Predictions of a model fitted to DFT for real and hypothetical materials (not calculations):

## PtPdVAl in R3m
ML-DFT (r2SCAN) results
modulus of elasticity in shear: 55 GPa

## a-Al2O3 with a largely disordered TiZr overlayer, with 7 interfacial O atoms per nm²
ML-DFT (r2SCAN) results
remark: a learned potential made the glass; this method failed a lab check
effective work function (EWF): 3.43 eV

## amorphous SiMgYOx (Si:Mg:Y = 55:31:14)
an ML model of a learned potential results
ρ: 2.94 g/cm³

## Ru4Ta3Sc in I4_1/amd
ML-DFT (r2SCAN) results
estimated bandgap: 0.00 eV

## CdxZn1−xO (x = 0.125)/MgxZn1−xO (x = 0.375) heterostructure on a (0001) ZnO substrate
ML-HSE06+SOC results
remark: this method failed a lab check
conduction band offset E_c(second layer) − E_c(first layer): 0.84 eV

## antiperovskite Ti3AlC (111) with an α-Th (100) overlayer
ML-r2SCAN+rVV10 results
remark: this method failed a lab check
work of separation W_sep: 3.43 J m⁻²

## Ba/GaSb (110) Schottky junction
ML-DFT (r2SCAN) results
interfacial energy σ: -2.39 J m⁻²

## Ag3Sb/4H-SiC (000-1) Schottky junction
ML-r2SCAN with HSE06 band edges results
remark: this method failed a lab check
Schottky barrier to the conduction band: 2.66 eV

## tin in copper at 400 K
ML-DFT (r2SCAN) results
ΔG_seg (bulk → GB): -0.63 eV

## monolayer MoSe2 on RuO2(110)
ML-r2SCAN+rVV10 with HSE06 band edges results
remark: this method failed a lab check
Schottky barrier to the conduction band: 1.40 eV

## bilayer CoTe2
ML-r2SCAN+rVV10 results
remark: this method failed a lab check
ideal work of separation: 0.786 J m⁻²

## Ni17Cu2AlZr6 in Pm
ML-DFT (r2SCAN) results
estimated bandgap: 0.00 eV

## Lu3Si4 in Cmcm
ML-DFT (r2SCAN) results
intrinsic resistivity at 300 K: 36.4 μΩ cm

## amorphous As32Y30Al28La10 oxide
an ML model of a learned potential results
ρ: 4.40 g/cm³

## PoO2 in P4_12_12, O–Po antisite pair, charge: 0
ML-DFT (r2SCAN) results
close anti-site pair energy: 7.23 eV

## VS5P in P-1, (-211) surface
ML-r2SCAN+rVV10 results
ionization energy: 5.88 eV